Surrogate-model predictions

Calculations on interstitial F in the first coordination shell of one B atom in place of a host Hf atom in monoclinic HfO2 with ML-HSE06 (remark: shallow levels aren't counted) yield a ε(-3/-4) referenced to the valence band edge of 5.61 eV.
Calculations on Ga on N's site next to Mn on Ga's site in wurtzite GaN with estimated HSE06 (remark: shallow levels aren't counted) yield a transition level for +1/0 relative to the VBM of 1.69 eV.